Surrogate-model predictions

Within surrogate r²SCAN+rVV10, Pm-3m Pd3Sn(111) on P-3m1 PtSe2(0001) is found to have a work of separation W_sep of 1.14 J m⁻².

LaRu2(111) (Fd-3m) on an YPt2(111) (Fd-3m) substrate was studied in surrogate r²SCAN+rVV10, where its work of separation W_sep equals 3.67 J m⁻².

Within surrogate r²SCAN+rVV10, Re(0001) on ZrO2(110) (polar orthorhombic hafnia structure) (remark: this method failed a lab check: a work of adhesion's change between two substrates) is found to have a work of separation W_sep of 1.89 J m⁻².

Nb3B4(001) (Immm) on a TaN(10-11) (P-6m2) substrate was studied in surrogate r²SCAN+rVV10, where its work of separation W_sep equals 3.83 J m⁻².

Within surrogate r²SCAN+rVV10, As2SO6(001) (P21212) on a CdAs2(110) (I4122) substrate is found to have a work of separation W_sep of 0.59 J m⁻².

Within surrogate r²SCAN+rVV10, BiAlO3(11-20) (R3c) on a HfPdSn(110) (F-43m) substrate is found to have a work of separation W_sep of 2.41 J m⁻².

Within surrogate r²SCAN+rVV10, Fm-3m Co2FeAl(111) on Immm Rb2PtS2(011) (remark: this method failed a lab check: work of separation) is found to have a work of separation W_sep of 1.16 J m⁻².

Within surrogate r²SCAN+rVV10, NbTe2(10-1) (C2/m) on a SiO2(001) (P41212) substrate (remark: this method failed a lab check: work of separation) is found to have a work of separation W_sep of 1.04 J m⁻².

Within surrogate r²SCAN+rVV10, PdCu3(110) (Pm-3m) on an Er(10-11) (P63/mmc) substrate is found to have a work of separation W_sep of 3.71 J m⁻².

Within surrogate r²SCAN+rVV10, WC(10-10) (P-6m2) on an As2S3(010) (P21/c) substrate (remark: this method failed a lab check: work of separation) is found to have a work of separation W_sep of 0.7 J m⁻².

Within surrogate r²SCAN+rVV10, PdS2(001) (Pbca) on a SiS2(010) (Ibam) substrate is found to have a work of separation W_sep of 0.28 J m⁻².

Within surrogate r²SCAN+rVV10, P-3m1 SnSe2(0001) on Fm-3m K2PdCl6(111) is found to have a work of separation W_sep of 0.22 J m⁻².

Ni3Sn4(001) (C2/m) on an YSi2(001) (I41/amd) substrate was studied in surrogate r²SCAN+rVV10, where its work of separation W_sep equals 2.27 J m⁻².

Within surrogate r²SCAN+rVV10, P63/mmc Hf(10-11) on Im-3m Nb(110) is found to have a work of separation W_sep of 3.95 J m⁻².

Ti2AlN(0001) (P63/mmc) on a Ba5Ta4O15(0001) (P-3m1) substrate was studied in surrogate r²SCAN+rVV10 (remark: this method failed a lab check: work of separation), where its work of separation W_sep equals 0.59 J m⁻².

ScB12(111) (Fm-3m) on a TcP3(100) (Pnma) substrate was studied in surrogate r²SCAN+rVV10 (remark: this method failed a lab check: work of separation), where its work of separation W_sep equals 2.94 J m⁻².

Pm-3m YPd3(110) on P-4m2 HgCdTe2(100) [zincblende (110)] was studied in surrogate r²SCAN+rVV10 (remark: this method failed a lab check: work of separation), where its work of separation W_sep equals 1.87 J m⁻².

ThN(111) (Fm-3m) on an InN(11-20) (P63mc) substrate was studied in surrogate r²SCAN+rVV10 (remark: this method failed a lab check: work of separation), where its work of separation W_sep equals 3.37 J m⁻².

Within surrogate r²SCAN+rVV10, Pd4S(110) (P-421c) on a BaPd(010) (Cmcm) substrate is found to have a work of separation W_sep of 2.21 J m⁻².

Cmcm ScGe2(010) on I41/amd HfSiO4(101) was studied in surrogate r²SCAN+rVV10 (remark: this method failed a lab check: work of separation), where its work of separation W_sep equals 1.51 J m⁻².

ZnSiAs2(100) (I-42d) on a ZnGa2Se4(001) (I-4) substrate was studied in surrogate r²SCAN+rVV10, where its work of separation W_sep equals 1.02 J m⁻².

Within surrogate r²SCAN+rVV10, Fm-3m ZrB12(110) on P-3m1 BaMg2As2(10-11) (remark: this method failed a lab check: work of separation) is found to have a work of separation W_sep of 1.69 J m⁻².

LaS(100) (Fm-3m) on a CuInO2(11-20) (R-3m) substrate was studied in surrogate r²SCAN+rVV10 (remark: this method failed a lab check: work of separation), where its work of separation W_sep equals 2.1 J m⁻².

6H SiC(0001)B on P-3m1 MgBe2N2(0001) was studied in surrogate r²SCAN+rVV10, where its work of separation W_sep equals 2.55 J m⁻².

Within surrogate r²SCAN+rVV10, I4/mcm Co2B(101) on P63/mcm Zr5Ge3(0001) is found to have a work of separation W_sep of 3.71 J m⁻².

Within surrogate r²SCAN+rVV10, P4/mmm MnPt(110) on P63mc ZnS(10-10) (remark: this method failed a lab check: work of separation) is found to have a work of separation W_sep of 1.48 J m⁻².

Mg2Sn(111) (Fm-3m) on a MgF2(101) (P42/mnm) substrate was studied in surrogate r²SCAN+rVV10, where its work of separation W_sep equals 0.51 J m⁻².

Within surrogate r²SCAN+rVV10, Pt(111) (Fm-3m) on a NiAl(110) (Pm-3m) substrate is found to have a work of separation W_sep of 4.33 J m⁻².

Pr2O2Te(101) (I4/mmm) on a RbErS2(0001) (R-3m) substrate was studied in surrogate r²SCAN+rVV10, where its work of separation W_sep equals 0.9 J m⁻².

Zr3AlN(001) (Cmcm) on an Os(10-10) (P63/mmc) substrate was studied in surrogate r²SCAN+rVV10, where its work of separation W_sep equals 4.57 J m⁻².

Fe2O3(01-12) (R-3c) on a MgPdF6(01-12) (R-3) substrate was studied in surrogate r²SCAN+rVV10, where its work of separation W_sep equals 0.88 J m⁻².

Within surrogate r²SCAN+rVV10, NbSe3(001) (P21/m) on a PdCu3(100) (Pm-3m) substrate is found to have a work of separation W_sep of 1.7 J m⁻².